A fitted model's guesses (not simulated directly)

With ML-r²SCAN+rVV10, we obtain for Ag2Te5IrRh (Cmce) a formation energy from the elements of -0.22 eV/atom.

With ML-r²SCAN, we obtain for Mg4Rh3Si (R-3m) a formation energy from the elements of -0.53 eV/atom.

Calculations on amorphous SiO2/HfO2 with an oxide layer of 50% Mg and 50% Zr, at 3.6×10¹⁴ cations/cm² with ML-r²SCAN (remark: a learned potential made the glass; this method failed a lab check; the HfO2 is largely crystalline) yield a V_t shift of -0.186 V.

With ML-r²SCAN with HSE06 band edges, we obtain for the Na interstitial in HoMoO4F (P21/c) (in the growth that favours it most) (remark: further charges may be stable) a formation energy with the Fermi level at midgap of -0.12 eV.